Estimates from a network trained on simulations for possibly hypothetical materials (not simulated directly)

formula & space group & theory & remark & highest-frequency Γ mode without LO–TO splitting [cm-1] \\
\hline
CoCrAs & Pnma & ML-r²SCAN+rVV10 & without LO-TO splitting & 302 \\
Al₂GeO₄ & Ama2 & ML-r2SCAN meta-GGA & without LO-TO splitting & 958 \\
MoMg₂S₄ & I4̄2m & ML-r²SCAN+rVV10 & without LO-TO splitting & 420 \\
Sn₂Ni₃FeF₁₇ & P1 & ML-r²SCAN+U & without LO-TO splitting & 629 \\
NaK₁₂Si₃SbSe₁₄ & P2₁/m & ML-r²SCAN+rVV10 & without LO-TO splitting & 444 \\
SnP₄O₁₂ & C2/c & ML-r²SCAN+U & without LO-TO splitting & 1388 \\
LaCu5 & P6/mmm & ML-r2SCAN meta-GGA & without LO-TO splitting & 245 \\
Ba2TiNb2MoO12 & P3 & ML-HSE06 hybrid DFT & without LO-TO splitting & 857 \\
Ti3Co4SiPb4O16 & P1 & ML-r²SCAN+U & without LO-TO splitting & 894 \\
Li2Ba2AsP & P-6m2 & ML-r²SCAN+rVV10 & without LO-TO splitting & 372 \\
ScCoSr₃O₆ & R3̄c & ML-r²SCAN+U & without LO-TO splitting & 602 \\
Sc₂MgO₄ & P1̄ & ML-r²SCAN+U & without LO-TO splitting & 681 \\
Tb₂InSb₄Au₄ & P4/mmm & ML-r2SCAN meta-GGA & without LO-TO splitting & 172 \\
ScNb3(AsO4)6 & R3 & ML-r2SCAN meta-GGA & without LO-TO splitting & 1054 \\
laurionite-type barium hydroxide iodide & - & ML-r2SCAN meta-GGA & without LO-TO splitting & 3648 \\
Li(N2H4)(BH4) & Cc & ML-r²SCANh & without LO-TO splitting & 3598 \\
CaGeF6 & Fm-3m & ML-r2SCAN meta-GGA & without LO-TO splitting & 661 \\
PtNiCa₂O₆ & C2/m & ML-r²SCAN+U & without LO-TO splitting & 656 \\
Ac₄AsS₃ & R3̄m & ML-r2SCAN meta-GGA & without LO-TO splitting & 241 \\
SrAsF₄ & C2/m & ML-r2SCAN meta-GGA & without LO-TO splitting & 544 \\
CrMg₃Co₁₈O₂₄ & P3̄1m & ML-r²SCAN+U & without LO-TO splitting & 603 \\
MoO3 & R3c & ML-r2SCAN meta-GGA & without LO-TO splitting & 1028 \\
YTeP₆O₁₈ & P1 & ML-r2SCAN meta-GGA & without LO-TO splitting & 1318 \\
Na2Sc(CO3)(PO4) & P-1 & ML-r2SCAN meta-GGA & without LO-TO splitting & 1518 \\